Estimates, from a fitted model

Each compound, then its ML-estimated lattice thermal conductivity [W/(m K)]
Ca3Ga2Sb4 = 1.2
Yb$_{0.94}$Fe$_{3.98}$Ru$_{0.02}$Sb$_{12.07}$ = 1.2
AgS$_{0.2}$AuSe$_{1.8}$ = 0.54
Ru$_2$AlMo = 10
CuIn0.93Al0.07Te2 = 4.0
Eu$_{0.54}$Co$_4$Sb$_9$Sn$_3$ = 1.8
PdGa$_{12}$Gd$_4$ = 2.3
Zn$_2$In$_2$EuCa = 2.4